Machine-learning estimates, not calculations

When N on C's site next to Sr on C's site in 3C-SiC (F-43m) is calculated with ML-predicted hybrid DFT (HSE06), the complex binding energy for p-type limit, EF = Ev (isolated defects minus complex) is -0.22 eV.

We ran surrogate hybrid DFT (HSE06) on Lu on Ga's site next to Sc on Ga's site in wurtzite GaN (P63mc) and found that its complex binding energy for Lu_Ga× + Sc_Ga× ⇌ (Lu_Ga–Sc_Ga)× (isolated defects minus complex) is -0.01 eV.

When the complex formed by an yttrium substitutional on hafnium and a hafnium vacancy defect in ordered Hf0.5Zr0.5O2 (#7) (an ordered alloy) is calculated with estimated hybrid DFT (HSE06), the complex binding energy for Y_Hf′ + Vac_Hf′ ⇌ (Y_Hf–Vac_Hf)′′ (isolated defects minus complex) is 0.08 eV.

We ran ML-estimated hybrid DFT (HSE06) on the complex formed by a lithium substitutional on boron and a manganese substitutional on boron in hexagonal boron nitride and found that its complex binding energy for Li_B× + Mn_B• ⇌ (Li_B–Mn_B)• (isolated defects minus complex) is 2.32 eV.

When the complex formed by a sulfur substitutional and an interstitial vanadium atom in c-silicon is calculated with estimated hybrid DFT (HSE06), the complex binding energy for S_Si× + vanadium_i× ⇌ (S_Si–vanadium_i)× (isolated defects minus complex) is 1.65 eV.

We ran estimated hybrid DFT (HSE06) on Mg on In's site next to Zr on Zn's site in InGaZnO4 (P2/m) (an ordered alloy) and found that its complex binding energy for Mg_In′ + Zr_Zn•• ⇌ (Mg_In–Zr_Zn)• (isolated defects minus complex) is 0.7 eV.

We ran ML-estimated hybrid DFT (HSE06) on the complex formed by a germanium substitutional on aluminum and an interstitial nickel atom in zincblende aluminum arsenide (#216) and found that its complex binding energy for neutral pair from neutral constituents (isolated defects minus complex) is 0.08 eV.

We ran ML-hybrid DFT (HSE06) on the complex formed by a beryllium substitutional on silicon and interstitial silicon in beta-silicon nitride and found that its complex binding energy for Be_Si× + Si_i•• ⇌ (Be_Si–Si_i)•• (isolated defects minus complex) is 4.01 eV.

We ran ML-predicted hybrid DFT (HSE06) on the complex formed by an yttrium substitutional on gallium and an interstitial nitrogen atom in zincblende gallium arsenide and found that its complex binding energy for neutral pair from neutral constituents (isolated defects minus complex) is 0.35 eV.

We ran surrogate hybrid DFT (HSE06) on Sn on Al's site next to interstitial H in wurtzite AlN (P63mc) and found that its complex binding energy for neutral pair from neutral constituents (isolated defects minus complex) is 3.39 eV.

We ran estimated hybrid DFT (HSE06) on Be on Ti's site next to Si on Ti's site in rutile TiO2 (P42/mnm) and found that its complex binding energy for Fermi level at the host's own trapped hole's level (isolated defects minus complex) is 0.36 eV.

When C on O's site next to Nb on Sn's site in rutile SnO2 (P42/mnm) is calculated with ML-estimated hybrid DFT (HSE06), the complex binding energy for C_O•••• + Nb_Sn• ⇌ (C_O–Nb_Sn)••••• (isolated defects minus complex) is -0.91 eV.